Estimates for ideal, clean interfaces

I4/mmm Y2BiO2(001) on F-43m GaAs(100) | estimated r²SCAN+rVV10 (remark: this method failed a lab check: work of separation) | work per unit area to separate the interface into two free surfaces: 2.1 J/m2